| Formula | Symmetry | Case | Functional | Remark | Result |
|---|---|---|---|---|---|
| HfSi2 (021)/MgI2 (0001) Schottky contact, coincidence cell 2 | - | - | ML-r²SCAN+rVV10 with HSE06 band edges | this method failed a lab check | n-type Schottky barrier 2.06 eV |
| ZnHgSe2 | Pmc21 | (102) surface, from the bulk band edges | ML-r²SCAN+rVV10 | - | E_vac − E_VBM 5.63 eV |
| Bi solute in Cu at 900 K | - | - | ML-r²SCAN | - | segregation free energy at grain boundaries (ΔF_seg) -1.00 eV |
| Li2CaPaF8 | I-4 | - | ML-r²SCAN and HSE06 | - | electronic dielectric constant 2.26 |
| Np3PuRb4S8 | R-3m | Np-site vacancy, under the most favorable growth conditions for the defect | ML-r²SCAN+rVV10 with HSE06 band edges | further charges may be stable | formation energy with the Fermi level at midgap 1.06 eV |
| V3Ir contact on β-Ga2O3 (001) | - | - | ML-r²SCAN with HSE06 band edges | this method failed a lab check | n-type Schottky barrier 0.04 eV |
| Sr2SnS4 (100) with a CsBr (110) overlayer | - | - | ML-r²SCAN+rVV10 with HSE06 band edges | - | band offset VBM(CsBr) − VBM(Sr2SnS4) -0.68 eV |
| GaGdO18V6 | Cm | - | ML-r²SCAN | - | incompressibility 43.7 GPa |
| BaCa6Mg6 | Immm | - | ML-HSE | - | estimated electronic band gap 0.00 eV |
| TbAs (100) covered by Cu2SnTe3 (101) | - | - | ML-r²SCAN+rVV10 | this method failed a lab check | separation work 0.79 J/m^2 |
| Cu5La4Y | P4/mmm | - | ML-r²SCAN | - | estimated electronic band gap 0.00 eV |
| LaPt2 on Cd2SeTe(001) | - | - | ML-r²SCAN | - | interfacial energy σ -0.20 J/m^2 |
| AgCl12Cs2KRb2Rh2 | R3m | - | ML-r²SCAN+rVV10 | - | hole effective mass m_h* 6.6 m_0 |
| amorphous Si57Mg43 oxynitride with 22% N | - | - | ML-r²SCAN | a learned potential made the glass | ΔE_form -2.47 eV atom⁻¹ |
| 1L arsenene/Ag (110) | - | - | ML-r²SCAN+rVV10 | - | unrelaxed separation energy per unit area 0.84 J/m^2 |
| AlIO | Pmmn | Zr on the Al site | ML-r²SCAN+rVV10 with HSE06 band edges | further charges may be stable | (0/-1) acceptor level above the valence band 3.53 eV |
| 4H-SiC with a Ge0.9La0.1O1.95 overlayer | - | - | ML-r²SCAN with hybrid band edges | a learned potential made the glass; this method failed a lab check | conduction band discontinuity (Ge0.9La0.1O1.95 relative to 4H-SiC) 0.09 eV |
| ScSi2 | P6422 | - | ML-r²SCAN | - | estimated electronic band gap 0.00 eV |
| Nd6Sb5 | C2/m | - | ML-r²SCAN | - | incompressibility 57 GPa |
| Ta3Nb on amorphous HfSiO4 | - | - | ML-r²SCAN | a learned potential made the glass; this method failed a lab check | gate electrode EWF 4.12 eV |
| C2Co2Na8P2Se8 | P2_1/c | - | ML-r²SCAN+rVV10 | without LO-TO splitting | highest Γ-point phonon frequency 1087 cm^-1 |
| amorphous Si47La41B12 oxide | - | - | ML-r²SCAN+rVV10 | a learned potential made the glass | elastic modulus 71 GPa |
| non-crystalline 68.4In2O3-17.1HfO2-12ZnO-2.6P2O5 (mol%) | - | - | ML-r²SCAN+rVV10 | a learned potential made the glass | per-atom formation energy -2.03 eV atom⁻¹ |
| crystalline RuW gate electrode on HfO2 | - | - | ML-r²SCAN | a learned potential made the glass; this method failed a lab check | gate electrode EWF 4.22 eV |
| interface of Si0.25Ge0.625Sn0.125 with GaAs grown on In0.6875Ga0.3125As(001) | - | - | ML-HSE06+SOC | this method failed a lab check | band offset VBM(Si0.25Ge0.625Sn0.125) − VBM(GaAs) 0.34 eV |
| As6Cd3Si | Pnn2 | - | ML-r²SCAN+rVV10 | without LO-TO splitting | highest Γ-point phonon frequency 404 cm^-1 |
| gadolinium aluminum garnet (Al5Gd3O12) | - | neutral Gd-site vacancy, gadolinium chemical potential at its upper limit | ML-r²SCAN | - | energy of formation 14.89 eV |
| B2Ge15H14 | P-1 | - | ML-r²SCAN+rVV10 | - | estimated electronic band gap 1.57 eV |
| H2Mg5O6 | P-3m1 | - | ML-HSE | - | estimated electronic band gap 6.03 eV |
| 1L arsenene/Sc (10-10) | - | - | ML-r²SCAN+rVV10 with HSE06 band edges | this method failed a lab check | n-type Schottky barrier 1.36 eV |
| Sr2In2O5 (100) covered by MoP (0001) | - | - | ML-r²SCAN+rVV10 | this method failed a lab check | separation work 3.06 J/m^2 |
| Mg2O6PbZr | R-3 | - | ML-r²SCAN | - | r2SCAN-calculated ε_inf 4.37 |